Estimated by a model fitted to DFT

Hf substituting for Al and the Ca_Al substitutional defect side by side in α-Al2O3 was studied in estimated HSE06, where its binding energy (attraction positive) for Ca_Al(-1) + Hf_Al(0) → Ca_Al–Hf_Al(-1) equals 0.3 eV. I in interstitial configuration [-1] in rutile TiO2 was studied in ML-estimated HSE06, where its long-range migration barrier equals 1.37 eV. Within ML-HSE06, the nearest-neighbour configuration of one Li atom in an interstitial position and one Li atom in place of a host Al atom in wurtzite AlN (remark: shallow levels aren't counted) is found to have an energy of the 0/-1 transition above the valence band top of 1.18 eV. Within ML-HSE06, the nearest-neighbour pair of substitutional P on the Ga site and Zn on the Ga sublattice in β-Ga2O3 is found to have a binding energy of the +1 complex of 1.02 eV. Within ML-predicted HSE06, the B_Si-Co_i pair in Si2N2O (space group Cmc21) (remark: shallow levels aren't counted) is found to have a E(-1/-2) − E_VBM of 5.87 eV. As on Ga's site next to P on Ga's site in zinc-blende GaAs was studied in ML-predicted HSE06, where its charge-conserving binding energy for As_Ga(0) + P_Ga(+1) → As_Ga–P_Ga(+1) equals 0.41 eV. Within estimated HSE06, diffusing Pt interstitials [+2] in C (space group Fd-3m) (diamond-cubic) is found to have a migration barrier of 4.42 eV. The nearest-neighbour configuration of the Fe_i defect and the C_i defect in zinc-blende InP was studied in ML-estimated HSE06, where its pair binding energy (C_i(0) + Fe_i(+1) → C_i–Fe_i(+1)) equals 1.02 eV.